Surrogate-model predictions

According to estimated r²SCAN+rVV10, TeO₂(101) grown on RbSmSe₂(101̄4) has a work of separation of 0.73 J m-2.

At the estimated r²SCAN+rVV10 level, Bi₃Se₄(0001) grown on TbHg(111) shows a work of separation of 2.81 J m-2.

At the estimated r²SCAN+rVV10 level, Pnma PtSi(101) on P-6m2 LiPd(10-10) shows a work of separation of 3.31 J m-2.

According to estimated r²SCAN+rVV10, P-3m1 Ge2Sb2Te5(0001) on P-3m1 SrMg2N2(0001) has a work of separation of 0.51 J m-2.

According to estimated r²SCAN+rVV10, Co₂MnGe(100) grown on Pt₃Si(110) has a work of separation of 4.16 J m-2.

At the estimated r²SCAN+rVV10 level, MgCu₂(100) grown on Pt₂Ge(101̄0) shows a work of separation of 3.25 J m-2.

According to estimated r²SCAN+rVV10, BiGaO₃(001) grown on TcP₃(100) has a work of separation of 1.1 J m-2.

According to estimated r²SCAN+rVV10, MgI₂(0001) grown on BaSiF₆(101̄0) has a work of separation of 0.15 J m-2.

At the estimated r²SCAN+rVV10 level, Fm-3m Cu(111) on Pnma GdAlO3(110) (remark: this method failed a lab check: work of separation) shows a work of separation of 1 J m-2.

According to estimated r²SCAN+rVV10, P6/mmm BaAg5(11-21) on P21/c MoO2(100) has a work of separation of 1.19 J m-2.

According to estimated r²SCAN+rVV10, the Pd(111)/antifluorite-structured Na₂O(111) interface (remark: this method failed a lab check: a work of adhesion's change between two substrates) has a work of separation of 0.75 J m-2.

At the estimated r²SCAN+rVV10 level, HfGe₂(010) grown on Ru(101̄1) shows a work of separation of 4.53 J m-2.